Estimated by a model fitted to DFT

* BiOF (001)/Rh2O3 (100) junction: ML-r2SCAN+rVV10 ideal work of separation (W_sep) 1.57 J m-2
* Nb (110)/BAsO4 (100) junction: ML-r2SCAN+rVV10 (remark: this method failed a lab check: work of separation) ideal work of separation (W_sep) 3.74 J m-2
* Nb2B3 (010)/CuPN2 (101) junction: ML-r2SCAN+rVV10 (remark: this method failed a lab check: work of separation) ideal work of separation (W_sep) 3.41 J m-2
* I4/mmm NbPd3(001) on I4/mcm Ni2B(101): ML-r2SCAN+rVV10 ideal work of separation (W_sep) 4.55 J m-2
* TiS3 (001)/Bi2O2Se (103) junction: ML-r2SCAN+rVV10 ideal work of separation (W_sep) 0.35 J m-2
* Ge (100)/SrO (100) junction: ML-r2SCAN+rVV10 ideal work of separation (W_sep) 0.72 J m-2
* Fm-3m NiSi2(110) on Pmmn CuTe(001): ML-r2SCAN+rVV10 ideal work of separation (W_sep) 0.48 J m-2
* TaB (010)/AlN (10-10) junction: ML-r2SCAN+rVV10 (remark: this method failed a lab check: work of separation) ideal work of separation (W_sep) 3.09 J m-2
* TaTe2 (20-1)/HfRu (100) junction: ML-r2SCAN+rVV10 ideal work of separation (W_sep) 2.31 J m-2
* cubic CuI (100)/Cu2CdGeTe4 (001) junction: ML-r2SCAN+rVV10 ideal work of separation (W_sep) 0.77 J m-2
* LaNi2 (100)/ScAl3 (100) junction: ML-r2SCAN+rVV10 ideal work of separation (W_sep) 2.97 J m-2
* Zr5Te4 (110)/Ba3GeO (010) junction: ML-r2SCAN+rVV10 (remark: this method failed a lab check: work of separation) ideal work of separation (W_sep) 1.12 J m-2
* TiIr3 (100)/CrB4 (101) junction: ML-r2SCAN+rVV10 ideal work of separation (W_sep) 5.29 J m-2
* P21/c Ca3WO6(001) on Pbca PdSe2(001): ML-r2SCAN+rVV10 ideal work of separation (W_sep) 0.62 J m-2
* Cu (111)/Bi2TeO6 (010) junction: ML-r2SCAN+rVV10 (remark: this method failed a lab check: work of separation) ideal work of separation (W_sep) 1.64 J m-2
* Be (0001) deposited on polar orthorhombic hafnia-type HfO2 (110): ML-r2SCAN+rVV10 (remark: this method failed a lab check: a work of adhesion's change between two substrates) separation work 1.57 J m-2
* P-3m1 Ta2C(0001) on Cmcm TaB(111): ML-r2SCAN+rVV10 ideal work of separation (W_sep) 5.91 J m-2
* monoclinic MoO2 (10-1)/NbPd3 (101) junction: ML-r2SCAN+rVV10 ideal work of separation (W_sep) 3.06 J m-2
* CaCO3 (10-11)/Li3PO4 (110) junction: ML-r2SCAN+rVV10 ideal work of separation (W_sep) 1.1 J m-2
* hexagonal NbN (10-10)/VB (010) junction: ML-r2SCAN+rVV10 ideal work of separation (W_sep) 5.39 J m-2
* AgMg (110) deposited on corundum-type Al2O3 (0001): ML-r2SCAN+rVV10 (remark: this method failed a lab check: a work of adhesion's change between two substrates) separation work 1.12 J m-2
* Pm-3m TmIn3(111) on Cmc21 K2S3(110): ML-r2SCAN+rVV10 (remark: this method failed a lab check: work of separation) ideal work of separation (W_sep) 0.62 J m-2
* P-3m1 Ta2C(0001) on I41/a SrMoO4(101): ML-r2SCAN+rVV10 (remark: this method failed a lab check: work of separation) ideal work of separation (W_sep) 1.04 J m-2
* VIr3 (100)/LiOH (001) junction: ML-r2SCAN+rVV10 (remark: this method failed a lab check: work of separation) ideal work of separation (W_sep) 0.83 J m-2
* ZrSi2 (021)/Sb2Te (0001) junction: ML-r2SCAN+rVV10 ideal work of separation (W_sep) 0.87 J m-2
* Ta2GaC (0001)/Sr2B2O5 (100) junction: ML-r2SCAN+rVV10 (remark: this method failed a lab check: work of separation) ideal work of separation (W_sep) 1.16 J m-2
* SrF2 (110)/BaTe2 (112) junction: ML-r2SCAN+rVV10 ideal work of separation (W_sep) 0.54 J m-2
* Ir (001) deposited on ScB2 (10−11): ML-r2SCAN+rVV10 (remark: this method has passed no lab check, and failed one on pairs that react) separation work 4.74 J m-2
* triclinic HfZrO4 (110) [baddeleyite (110)]/YPO4 (110) junction: ML-r2SCAN+rVV10 ideal work of separation (W_sep) 1.6 J m-2
* Al(001) on IrSi(011) (MnP structure): ML-r2SCAN+rVV10 (remark: this method has passed no lab check, and failed one on pairs that react) separation work 2.7 J m-2
* P63mc Ru7B3(10-10) on Pm-3m TiIr3(100): ML-r2SCAN+rVV10 ideal work of separation (W_sep) 5.23 J m-2
* TiO (201)/Mo2N (001) junction: ML-r2SCAN+rVV10 ideal work of separation (W_sep) 3.19 J m-2